Estimates from a network trained on simulations for real and hypothetical materials (not calculations):

With ML-r²SCAN, we obtain for orthorhombic Sr3AgS (Pnma) an imaginary part of the relative permittivity at 633 nm of 4.

With ML-r²SCAN, we obtain for tetragonal Zr8Sc7Nb8Pt (P4/nmm) an imaginary part of the relative permittivity at 633 nm of 18.

With ML-r²SCAN, we obtain for orthorhombic Sc3RhGa2AlSn2 (Amm2) an imaginary part of the relative permittivity at 633 nm of 21.

Calculations on La5HfAs6 (Pc) with ML-r²SCAN yield an imaginary part of the relative permittivity at 633 nm of 10.

Calculations on Sr2AuSn (P21/m) with ML-r²SCAN yield an imaginary part of the relative permittivity at 633 nm of 14.

With ML-r²SCAN, we obtain for hexagonal Be8In6FeIr5Pd7 (P6_3/mmc) an imaginary part of the relative permittivity at 633 nm of 18.

Calculations on orthorhombic BaPt3In5 (Cmcm) with ML-r²SCAN yield an imaginary part of the relative permittivity at 633 nm of 13.

Calculations on hexagonal Sr2PdAuP2 (P-6m2) with ML-r²SCAN yield an imaginary part of the relative permittivity at 633 nm of 8.

With ML-r²SCAN, we obtain for tetragonal Sc4Al3Zn (P4/mmm) an imaginary part of the relative permittivity at 633 nm of 27.

Calculations on trigonal PtSn5Al2 (P-31m) with ML-r²SCAN yield an imaginary part of the relative permittivity at 633 nm of 31.

With ML-r²SCAN, we obtain for rhombohedral LaIr3 (R-3m) an imaginary part of the relative permittivity at 633 nm of 32.

Calculations on tetragonal SrMnPSi2 (I-4m2) with ML-r²SCAN yield an imaginary part of the relative permittivity at 633 nm of 15.

Calculations on tetragonal CaZrY2Sb4 (I4/m) with ML-r2SCAN+rVV10 yield an imaginary part of the relative permittivity at 633 nm of 12.

With ML-r²SCAN, we obtain for tetragonal Ni7GeS2 (I4/mmm) an imaginary part of the relative permittivity at 633 nm of 19.

Calculations on tetragonal La2SrRh3Ge4 (P-4m2) with ML-r²SCAN yield an imaginary part of the relative permittivity at 633 nm of 12.

With ML-r²SCAN, we obtain for tetragonal Sc4Ni (I4/mmm) an imaginary part of the relative permittivity at 633 nm of 12.